According to ML-r2SCAN+U, CsSc2ZnPO8 in C2/c (remark: without LO-TO splitting) has a highest optical phonon frequency at Γ of 1118 1/cm.
According to ML-r2SCAN+U, BCrF$_{6}$ in Cm (remark: without LO-TO splitting) has a highest optical phonon frequency at Γ of 1096 1/cm.
At the ML-r2SCAN level, V2MoSi6 in C222 (remark: without LO-TO splitting) shows a highest optical phonon frequency at Γ of 465 1/cm.
According to ML-r2SCAN+U, Eu$_{2}$FeH$_{6}$ in Fm$\bar{3}$m (remark: without LO-TO splitting) has a highest optical phonon frequency at Γ of 1658 1/cm.
According to ML-r2SCAN, AlBa$_{4}$O$_{8}$Ta in P2$_{1}$/c (remark: without LO-TO splitting) has a highest optical phonon frequency at Γ of 841 1/cm.
According to ML-r2SCAN+U, MoNd$_{3}$O$_{7}$ in P2$_{1}$2$_{1}$2$_{1}$ (remark: without LO-TO splitting) has a highest optical phonon frequency at Γ of 785 1/cm.
According to ML-r2SCAN+rVV10, Cd$_{2}$Cl$_{2}$I$_{8}$Sr$_{3}$ in P1 (remark: without LO-TO splitting) has a highest optical phonon frequency at Γ of 211 1/cm.
According to ML-r2SCAN+rVV10, Br$_{13}$Cd$_{3}$Cs$_{7}$ in I4/mcm (remark: without LO-TO splitting) has a highest optical phonon frequency at Γ of 200 1/cm.
According to ML-r2SCAN+U, F$_{2}$Mn in P4$_{2}$/mnm (remark: without LO-TO splitting) has a highest optical phonon frequency at Γ of 466 1/cm.
At the ML-r2SCAN level, Co$_{2}$Cr$_{3}$InSe$_{8}$ in R$\bar{3}$m (remark: without LO-TO splitting) shows a highest optical phonon frequency at Γ of 275 1/cm.
According to ML-r2SCAN, La3ScO6 in Cmc21 (remark: without LO-TO splitting) has a highest optical phonon frequency at Γ of 626 1/cm.
At the ML-r2SCAN level, Cd$_{2}$O$_{10}$RhZr$_{4}$ in Pbam (remark: without LO-TO splitting) shows a highest optical phonon frequency at Γ of 723 1/cm.
At the ML-r2SCAN level, C$_{11}$H$_{13}$N$_{3}$O$_{9}$Zn in P$\bar{1}$ (remark: without LO-TO splitting) shows a highest optical phonon frequency at Γ of 3554 1/cm.
At the ML-r2SCAN level, PdTe5 in P-3m1 (remark: without LO-TO splitting) shows a highest optical phonon frequency at Γ of 170 1/cm.
At the ML-r2SCAN+U+rVV10 level, Cs3Zr2V2CrI18 in P42/nmc (remark: without LO-TO splitting) shows a highest optical phonon frequency at Γ of 237 1/cm.
According to ML-PBE0, FeGa$_{3}$O$_{6}$ in C2/m (remark: without LO-TO splitting) has a highest optical phonon frequency at Γ of 762 1/cm.
According to ML-r2SCAN, Bi$_{2}$Ge$_{2}$O$_{7}$ in C2/m (remark: without LO-TO splitting) has a highest optical phonon frequency at Γ of 857 1/cm.
At the ML-r2SCAN level, Ni$_{9}$Ti$_{2}$Zr in R$\bar{3}$m (remark: without LO-TO splitting) shows a highest optical phonon frequency at Γ of 311 1/cm.
At the ML-r2SCAN0 level, F$_{6}$HfK$_{2}$ in P$\bar{3}$m1 (remark: without LO-TO splitting) shows a highest optical phonon frequency at Γ of 606 1/cm.
According to ML-r2SCAN, KEuCrO3 in C2/m (remark: without LO-TO splitting) has a highest optical phonon frequency at Γ of 637 1/cm.
According to ML-HSE06, Sc2SiO5 in C2/c (remark: without LO-TO splitting) has a highest optical phonon frequency at Γ of 1026 1/cm.
At the ML-r2SCAN level, anti-bixbyite Mg$_{3}$N$_{2}$ (remark: without LO-TO splitting) shows a highest optical phonon frequency at Γ of 624 1/cm.
At the ML-r2SCAN+rVV10 level, Bi$_{2}$K$_{2}$S$_{6}$U in C2/m (remark: without LO-TO splitting) shows a highest optical phonon frequency at Γ of 292 1/cm.
At the ML-r2SCAN level, YAu4In in P4/mmm (remark: without LO-TO splitting) shows a highest optical phonon frequency at Γ of 162 1/cm.